Surrogate-model predictions

HfO2 [Pca21], W on the Hf sublattice and C on the O sublattice on neighbouring sites
functional: estimated HSE06
binding energy (positive if they attract) (C_O(+4) + W_Hf(+2) → C_O–W_Hf(+6)): -0.06 eV

α-Al2O3 [R-3c], Be_Al-Si_O complex
functional: surrogate HSE06
remark: shallow levels aren't counted
+1/-1 level, VBM-referenced: 3.88 eV

silicon, Bi_Si-Li_i complex
functional: ML-predicted HSE06
remark: shallow levels aren't counted
ε(+1/0) above the valence band maximum: 0.94 eV

α-quartz SiO2, complex of O replacing a Si atom and a missing O atom
functional: ML-HSE06
neutral-state association energy: 3.38 eV

rutile GeO2 [P42/mnm], 1NN complex of Y substituting for Ge with As on the Ge sublattice
functional: ML-estimated HSE06
remark: shallow levels aren't counted
+1/0 thermodynamic level (from VBM): 0.37 eV

HfZrO4 [Pc], 1NN complex of one As atom in place of a host Zr atom with a single Mg atom replacing Hf, an ordered alloy
functional: estimated HSE06
remark: shallow levels aren't counted
ε(+1/-1) measured down from the conduction band edge: 4.49 eV

cubic Y2O3 [Ia-3], interstitial C and one K atom in an interstitial position on neighbouring sites
functional: ML-estimated HSE06
binding energy (positive if they attract) (C_i(+2) + K_i(+1) → C_i–K_i(+3)): -0.22 eV

monoclinic ZrO2 [P21/c], Cu_Zr-Sc_Zr complex
functional: ML-predicted HSE06
binding energy (attraction positive) for Cu_Zr(-1) + Sc_Zr(-1) → Cu_Zr–Sc_Zr(-2): 0.1 eV

crystalline InGaZnO4, with Ga and Zn ordered in rows, rhenium replacing a gallium atom beside manganese substituting for gallium
functional: estimated HSE06
complex binding energy, Mn_Ga(0) + Re_Ga(0) → Mn_Ga–Re_Ga(0): 0.29 eV

GaSb, Zr_int [+2], zinc-blende
functional: surrogate r2SCAN
migration barrier: 1.58 eV

wurtzite GaN, Sr at a Ga site beside In on the Ga site
functional: estimated HSE06
binding energy in the neutral charge state: -0.02 eV

diamond-cubic Ge, complex of an interstitial Fe atom and an interstitial vanadium atom
functional: ML-DFT-HSE06
binding energy of the complex (Fe<sub>i</sub><sup>+</sup> + vanadium<sub>i</sub><sup>+</sup> → (Fe<sub>i</sub>-vanadium<sub>i</sub>)<sup>2+</sup>, isolated defects minus complex): 0.32 eV

bixbyite In2O3 [Ia-3], Ti on In's site next to interstitial Mn
functional: ML-estimated HSE06
binding energy (positive if they attract) (Ti_In(+1) + Mn_i(+3) → Ti_In–Mn_i(+4)): -0.69 eV

β-Si3N4, interstitially diffusing Mn with charge +1
functional: estimated r2SCAN
migration barrier: 0.19 eV

4H-SiC, Au on Si's site next to Ti on C's site
functional: ML-estimated HSE06
fixed-charge binding energy for Au_Si(0) + Ti_C(+2) → Au_Si–Ti_C(+2): 2.15 eV

cubic BAs [F-43m], interstitial As next to interstitial vanadium (V, which isn't a vacancy)
functional: ML-predicted HSE06 hybrid DFT
pairing energy (Asᵢ′ + vanadiumᵢ• -> (Asᵢ–vanadiumᵢ)×, energy released on pairing): 1.98 eV

zinc-blende GaAs [F-43m], La in place of one Ga atom paired with O replacing an As atom
functional: ML-HSE06
neutral binding energy: 1.15 eV

zinc-blende GaP, Ti on Ga's site next to interstitial Be
functional: ML-predicted HSE06
E_B (neutral): 0.53 eV

SiGe, ordered as zinc blende (the real alloy is random), one F atom in an interstitial position as a nearest neighbour of Mg on the Si sublattice
functional: ML-estimated HSE06
remark: shallow levels aren't counted
ε(-1/-3) − E_V: 1.07 eV

h-BN [P63/mmc], B atom occupying a N site next to a Ga atom occupying a B site
functional: surrogate HSE06
binding energy of the pair in charge state -1: 0.8 eV

C [Fd-3m], N-on-C substitution immediately neighbouring interstitial Cu
functional: ML-HSE06
binding energy, neutral complex from neutral partners: 3.09 eV